{"compound": "SrRb3Cs3Br8", "space_group": "R-3m, #166", "method": "ML-r2SCAN+rVV10", "hole effective mass [m_e]": 6.4}
{"compound": "SiSe2", "space_group": "Ibam", "system": "Al on Si's site", "method": "an ML model of the study of a defect (r2SCAN+rVV10, against HSE06's band edges)", "remark": "further charges may be stable", "defect formation energy at mid-gap under the most favorable growth conditions [eV]": 0.16}
{"compound": "PdTiB", "space_group": "P-62m, #189", "method": "ML-r²SCAN", "ΔE_f [eV per atom]": -0.65}
{"compound": "amorphous Al40Ag29In18Zn13 oxide", "method": "ML-r2SCAN+rVV10", "remark": "a learned potential made the glass", "density [g/cm^3]": 5.39}
{"compound": "Pd2Ge/H-terminated diamond (001) contact", "method": "ML-r2SCAN with HSE06 band edges", "remark": "this method failed a lab check", "Schottky barrier to the conduction band [eV]": 4.91}
{"compound": "PdPb2 on AlN(10-10)", "method": "ML-r²SCAN", "interfacial energy [J m⁻²]": 2.16}
{"compound": "Mo3P", "space_group": "Pm-3m", "system": "(110) surface", "method": "ML-r²SCAN", "surface energy per unit area [J m⁻²]": 2.11}
{"compound": "hafnium titanium silicon oxide glass (Hf0.38Ti0.31Si0.31O2)", "method": "ML-r2SCAN+rVV10", "remark": "a learned potential made the glass", "modulus of elasticity [GPa]": 105}